Estimates from a network trained on simulations for materials that may not exist (not calculations)

monoclinic In₂MgBTeAs₃ (P2₁/m), (100) surface plane; ML-r²SCAN+rVV10; γ_surf 0.5 J/m²
orthorhombic ZrAsN (Cmcm), (001) surface plane; ML-r2SCAN meta-GGA; γ_surf 0.7 J/m²